{"compound": "non-crystalline 68.4SiO2–19.7Na2O–11.8K2O (mol%)", "method": "ML-r²SCAN+rVV10", "remark": "a learned potential made the glass", "dens. [g/cm^3]": 2.33}
{"compound": "a-W68Ti20Fe12", "method": "ML-DFT (r2SCAN)", "remark": "a learned potential made the glass", "dens. [g/cm^3]": 14.99}
{"compound": "non-crystalline 51.2La2O3–37.4MgO–11.4Al2O3 (mol%)", "method": "ML-r²SCAN+rVV10", "remark": "a learned potential made the glass", "dens. [g/cm^3]": 5.45}
{"compound": "non-crystalline 75SnO2–13.6Al2O3–6.8ZrO2–4.5ZnO (mol%)", "method": "ML-r²SCAN+rVV10", "remark": "a learned potential made the glass", "dens. [g/cm^3]": 5.89}
{"compound": "amorphous Si51P31B18 oxide", "method": "ML-r²SCAN+rVV10", "remark": "a learned potential made the glass", "dens. [g/cm^3]": 2.29}
{"compound": "amorphous Ge51In13Sb36", "method": "ML-r²SCAN+rVV10", "remark": "a learned potential made the glass", "dens. [g/cm^3]": 5.89}
{"compound": "a-Fe54B22Co10Zr14", "method": "ML-DFT (r2SCAN)", "remark": "a learned potential made the glass", "dens. [g/cm^3]": 7.23}
{"compound": "amorphous Co53B42Si5", "method": "ML-DFT (r2SCAN)", "remark": "a learned potential made the glass", "dens. [g/cm^3]": 7.33}
{"compound": "amorphous Y79La11Si10 oxide", "method": "ML-r²SCAN+rVV10", "remark": "a learned potential made the glass", "dens. [g/cm^3]": 5.08}
{"compound": "amorphous Bi85Zr15 oxide", "method": "ML-r²SCAN+rVV10", "remark": "a learned potential made the glass", "dens. [g/cm^3]": 7.95}
{"compound": "non-crystalline Sc26Se55S19", "method": "ML-r²SCAN+rVV10", "remark": "a learned potential made the glass", "dens. [g/cm^3]": 4.05}
{"compound": "a-Co65B8Al19Cu8", "method": "ML-DFT (r2SCAN)", "remark": "a learned potential made the glass", "dens. [g/cm^3]": 7.40}